Learned estimates of DFT results for known or invented materials:

| Crystal | Symmetry | System | Theory | Remark | Result |
|---|---|---|---|---|---|
| 3C-SiC channel with an a-SnO1.45N0.36 dielectric | - | - | ML-r2SCAN with hybrid band edges | a learned potential made the glass; this method failed a lab check | electron barrier from 3C-SiC into Sn1O1.45N0.36 -0.69 eV |
| Ba2Pd3In | R-3m | - | ML-r2SCAN | - | compression modulus 64 GPa |
| Li2WCl4F2 | No. 9 | - | ML-r2SCAN+U+rVV10 | - | hole mass 7.5 m0 |
| GeSiTe3 | No. 14 | tellurium-on-silicon antisite defect | ML-r2SCAN+rVV10 with HSE06 band edges | further charges may be stable | (1+/0) defect level above the top of the valence band 0.31 eV |
| Pd5Pt2Cu | No. 71 | - | ML-r2SCAN | - | shear modulus μ 60 GPa |
| Mo3Al2C(100) (P4_132) with a LaZn(110) (Pm-3m) overlayer | - | - | ML-r2SCAN+rVV10 | this method failed a lab check | work of separation 3.07 J/m^2 |
| InGa3Te2Se4 | Cmc21 | (221) surface | ML-r2SCAN+rVV10 | - | VBM depth below vacuum 5.77 eV |
| In0.875Ga0.125As0.5Sb0.5/InAlAs (56.25% In) interface (substrate: Al0.6875Ga0.3125Sb(110)) | - | - | ML-HSE06+SOC | this method failed a lab check | hole barrier from In0.875Ga0.125As0.5Sb0.5 into In0.5625Al0.4375As 0.53 eV |
| LaCeThAl2Pt5 | No. 8 | - | ML-r2SCAN | - | enthalpy of formation -1.21 eV/atom |
| Er5Si3/Ge(111) Schottky contact | - | - | ML-r2SCAN with HSE06 band edges | this method failed a lab check; 4f levels left out | n-SBH 0.39 eV |
| CsCr3S5 | No. 12 | - | ML-r2SCAN+rVV10 | - | mean linear CTE at 300 K 10.8 ×10⁻⁶ K⁻¹ |
| C12H12N8NiO | No. 2 | - | ML-r2SCAN+rVV10 | - | estimated electronic band gap 2.51 eV |